Approximate values from a learned model for materials that may not exist (not first-principles results)

| compound | space group | case | method | remark | result |
|---|---|---|---|---|---|
| mercury aluminum selenide HgAl<sub>2</sub>Se<sub>4</sub> | I-4m2 | - | ML-r²SCAN | - | average linear thermal expansivity at room temperature 7.6 ×10⁻⁶ K⁻¹ |
| Ti<sub>5</sub>Se<sub>4</sub>(100) (I4/m)/InAs(110) (F-43m) contact | - | - | ML-r²SCAN+rVV10 with HSE06 band edges | this method failed a lab check | Φ<sub>Bn</sub> -0.39 eV |
| Nd<sub>2</sub>Te<sub>3</sub>O<sub>12</sub> | P-3m1 | - | ML-r²SCAN | - | average electron effective mass 0.55 mₑ |
| intermetallic Fe<sub>5</sub>Zn<sub>2</sub>Al | I4/mmm | neutral zinc vacancy defect, zinc chemical potential at its upper limit | ML-r²SCAN | - | energy of formation 1.79 eV |
| Ba4AgAuO6 | Cmcm | N on O's site | ML-r²SCAN with HSE06 band edges | further charges may be stable | trap level E<sub>t</sub> − E<sub>v</sub> (+1/0) 0.76 eV |
| manganese indium gallium oxide MnIn<sub>7</sub>Ga<sub>23</sub>O<sub>46</sub> | C2 | - | ML-r²SCANh | - | ε<sub>inf</sub> 3.74 |
| intermetallic BaLa<sub>5</sub>Bi<sub>6</sub>(001) surface | C2/m | - | ML-r²SCAN+rVV10 | - | vacuum work function 3.15 eV |
| interface of Ca<sub>0.5</sub>Pb<sub>0.5</sub>SnO<sub>3</sub> with PbHf<sub>0.25</sub>Sn<sub>0.75</sub>O<sub>3</sub> (substrate: LaGaO<sub>3</sub>(001)) | - | - | an ML model of a dielectric-dependent hybrid + SOC | this method failed a lab check | band offset VBM(first layer) − VBM(second layer) 0.19 eV |
| P4/mmm TiAl(110) on Pnma PbBr2(001), fit 2 | - | - | ML-r²SCAN+rVV10 | this method failed a lab check | interfacial work of separation 0.87 J m⁻² |
| TiO(SeO3) | C2/m | - | ML-r²SCAN and HSE06 | - | static k value 27.9 |
| Sr<sub>4</sub>Li<sub>8</sub>MgIn<sub>2</sub>Sn<sub>2</sub> | P2<sub>1</sub>/m | - | ML-r²SCAN | - | intrinsic resistivity at 300 K 70 μΩ·cm |
| intermetallic Ti<sub>6</sub>Ru<sub>5</sub>Rh | Immm | rhodium vacancy hopping, path: the easiest | ML-r²SCAN on a learned potential's paths | - | migration energy ΔE<sub>m</sub> 3.66 eV |
| bilayer VAgAs2S6 | - | - | ML-r²SCAN+rVV10 | this method failed a lab check | work of adhesion 0.288 J m⁻² |
| RbReO4 | I41/a | at 300 K | ML-r²SCAN | - | phonon thermal conductivity of the isotopically pure crystal 0.81 W/(m·K) |
| Cu10Ti2O19 | Cmc21 | (021) surface | ML-r²SCAN | - | surface formation energy 0.85 J m⁻² |
| Ti<sub>3</sub>NbVZn<sub>6</sub>Cu<sub>3</sub> | Imm2 | - | ML-r²SCAN | - | intrinsic resistivity at 300 K 76 μΩ·cm |
| intermetallic NbGa<sub>2</sub>(011) surface | Pnma | - | ML-r²SCAN | - | surface formation energy 1.59 J m⁻² |
| manganese zirconium telluride MnZrTe<sub>4</sub> | P2/m | (111) face | ML-r²SCAN+rVV10 | - | vacuum work function 5.16 eV |
| amorphous Si47C25H28 at 2.322 g/cm³ | - | - | ML-r²SCAN | a learned potential made the glass | static k value 11.0 |
| nickel hafnium oxide NiHf<sub>2</sub>O<sub>4</sub> | C2/m | (11-2) face | ML-r²SCAN | - | surface formation energy 1.06 J m⁻² |
| Ir(001)/rock salt-structured KCl(001) interface | - | - | ML-r²SCAN+rVV10 with HSE06 band edges | - | Φ<sub>Bn</sub> 3.19 eV |
| film of crystalline V<sub>3</sub>MoN<sub>4</sub> on a-HfSiO<sub>4</sub>, with 7 O/nm² at the interface | - | - | ML-r²SCAN | a learned potential made the glass; this method failed a lab check | effective work function (EWF) 5.99 eV |
| amorphous Ge57N31H12 at 2.403 g/cm³ | - | - | ML-r²SCAN+rVV10 | a learned potential made the glass | elastic modulus 118 GPa |
| GaSBr<sub>7</sub> | Pc | phosphorus replacing sulfur | an ML model of the study of a defect (r²SCAN+rVV10, against HSE06's band edges, with one trapped carrier's self-interaction removed) | further charges may be stable | defect formation energy at mid-gap under the most favorable growth conditions 0.95 eV |
| erbium tin fluoride ErSnF<sub>5</sub> | P4mm | - | ML-r²SCAN+rVV10 | - | enthalpy of formation -3.55 eV atom⁻¹ |
| intermetallic NdSm<sub>2</sub>Tb<sub>5</sub> | Pbam | - | ML-r²SCAN | 4f levels left out | predicted E<sub>gap</sub> 0.00 eV |
| intermetallic Y<sub>2</sub>IrZn | P2<sub>1</sub>/m | - | ML-r²SCAN | - | intrinsic resistivity at 300 K 47 μΩ·cm |
| Sb<sub>3</sub>O<sub>2</sub>Se<sub>3</sub> | I4/mmm | neutral oxygen vacancy defect, oxygen chemical potential at its upper limit | ML-r²SCAN | - | energy of formation 2.87 eV |
| amorphous Si79La21 oxynitride with 87% N | - | - | ML-r²SCAN | a learned potential made the glass | static k value 12.8 |
| K2Rb5Mo3F16 | P-1 | - | ML-r²SCAN+U | - | predicted E<sub>gap</sub> 3.89 eV |
| B<sub>27.6</sub>Al<sub>5.8</sub>Ge<sub>5.4</sub>O<sub>61.1</sub> glass | - | - | ML-r²SCAN+rVV10 | a learned potential made the glass | elastic modulus 36.8 GPa |
| intermetallic Mg<sub>3</sub>Nb<sub>14</sub>Ni<sub>6</sub>Ru | P4/mcc | - | ML-r²SCAN | - | predicted E<sub>gap</sub> 0.00 eV |